orthorhombic Ba4MgSi2N6 (space group Fddd), silicon-on-magnesium antisite (Si_Mg), in the growth that favours it most / ML-r2SCAN with HSE06 band edges (remark: further charges may be stable) / formation energy ΔEf with the Fermi level at the center of the bandgap: 2.04 eV